* Ir15Fe2Sc17Mg2La3 in P4/mmm, no. 123: ML-r2SCAN meta-GGA predicted band-gap energy 0.00 eV
* LuAsO4 (lutetium orthoarsenate) in #13, Lu on the As site, in the growth that favours it most: ML-r²SCAN with HSE06 band edges (remark: further charges may be stable) formation energy with the Fermi level at midgap 3.01 eV
* MnSiO3 in P21/m: ML-r²SCAN and r²SCAN+rVV10 optical dielectric constant 3.08
* rubidium bismuth oxide Rb3BiO4 in P2_1/c, no. 14, (001) face: ML-r2SCAN meta-GGA surface energy 0.34 J m-2
* MnTeO3 in Pnma, no. 62: ML-r²SCAN+U predicted band-gap energy 3.05 eV
* lanthanum molybdenum oxide La2MoO6 in C2/c, no. 15: ML-r2SCAN meta-GGA direction-averaged coefficient of linear thermal expansion (CLTE) at 300 K 10.7 10⁻⁶/K
* amorphous SiO2/HfO2 with an oxide layer of 75% Nb and 25% Ho: ML-r2SCAN meta-GGA (remark: a learned potential made the glass; this method failed a lab check; the HfO2 is largely crystalline) threshold voltage shift -0.146 V
* C15H18N2O5 in P-1, no. 2: ML-r²SCAN+rVV10 predicted band-gap energy 2.64 eV
* PbHfO3/YInO3 heterostructure on a (001) PbZr0.5Hf0.5O3 substrate: an ML model of a dielectric-dependent hybrid + spin-orbit coupling (remark: this method failed a lab check) valence-band offset (PbHfO3 minus YInO3) 0.68 eV
* I-42d ZnSnP2(100) contacted by P6/mmm ScB2(10-11): ML-r²SCAN+rVV10 with HSE06 band edges (remark: this method failed a lab check) n-type SBH 0.94 eV
* amorphous silicon hafnium oxynitride (Hf/(Si+Hf) = 0.5, N/(N+O) = 0.1): ML-r2SCAN meta-GGA (remark: a learned potential made the glass) dielectric constant κ (static) 10.3
* amorphous Sb92Al8 oxide: ML-r2SCAN meta-GGA (remark: a learned potential made the glass) predicted Eg including tail states 2.38 eV
* B in Cmcm: ML-r2SCAN meta-GGA me* 0.57 m0
* Fm-3m NaCl(100) on Fdd2 PtF4(010): ML-r²SCAN+rVV10 with HSE06 band edges valence-band offset (NaCl minus PtF4) 1.17 eV
* Cd2CoO4 in Fddd: ML-r2SCAN meta-GGA formation enthalpy -1.12 eV atom⁻¹
* Au(001) deposited on ScN(001): ML-r²SCAN+rVV10 with HSE06 band edges n-type SBH 0.15 eV
* amorphous As0.05Sb0.34Se0.61: ML-r²SCAN+rVV10 (remark: a learned potential made the glass) dens. 5.12 g cm⁻³
* amorphous Hf0.67Al0.18Ge0.15O1.91: ML-r2SCAN meta-GGA (remark: a learned potential made the glass) dielectric constant κ (static) 15.4
* Tm2Au2Tl in P42/mnm: ML-r2SCAN meta-GGA resistivity ρ at 300 K 40.7 micro-ohm cm
* Sr8Hf3Ge5O24 in P4/m: ML-r2SCAN meta-GGA formation enthalpy -2.94 eV atom⁻¹
* barium molybdenum sulfide BaMoS4 in C2/m, no. 12: ML-r²SCAN+rVV10, quasi-harmonic to first order αV/3 at 300 K (r2SCAN) 19.1 10⁻⁶/K
* amorphous Ge0.07Te0.32Se0.61: ML-r²SCAN+rVV10 (remark: a learned potential made the glass) energy of formation ΔEf 0.04 eV atom⁻¹
* amorphous Te36Se64: ML-r²SCAN with HSE06's shift (remark: a learned potential made the glass; this method failed a lab check) predicted optical band gap (Tauc) 0.88 eV
* HgCu2GeSeO3(010) in Cm, no. 8: an ML model of the study of adsorption in HSE06 (starting from r²SCAN's structures) CO adsorption energy (HSE06) -0.72 eV
* GeAs4S7 in P-3m1, (0001) surface, from the bulk band edges: ML-r²SCAN+rVV10 ionization potential (IP) 5.52 eV
* cesium zinc fluoride Cs4Zn3F10 in Cmce, no. 64: ML-HSE06 hybrid DFT optical dielectric constant 2.28
* SrBeSn in P63/mmc: ML-r²SCAN+rVV10 shear modulus G 41.4 GPa
* amorphous SiO2/HfO2 with an oxide layer of 75% Lu and 25% U: ML-r2SCAN meta-GGA (remark: a learned potential made the glass; this method failed a lab check; the HfO2 is largely crystalline) threshold voltage shift -0.138 V
* amorphous SiO2/HfO2 with an oxide layer of 75% Gd and 25% C: ML-r2SCAN meta-GGA (remark: a learned potential made the glass; this method failed a lab check; the HfO2 is largely crystalline) threshold voltage shift -0.446 V
* TiTe2/1L-WSi2N4 junction: ML-r²SCAN+rVV10 with HSE06 band edges (remark: this method failed a lab check) n-type SBH 2.00 eV
* Ru2Bi18TaLa3Ba6 in P1, no. 1: ML-r2SCAN meta-GGA B0 37.5 GPa
* amorphous SiO2–HfO2 dielectric stack incorporating a layer of Dy–Po–O with cation fractions of 50% Dy and 50% Po: ML-r2SCAN meta-GGA (remark: a learned potential made the glass; this method failed a lab check; the HfO2 is largely crystalline) threshold voltage shift -0.721 V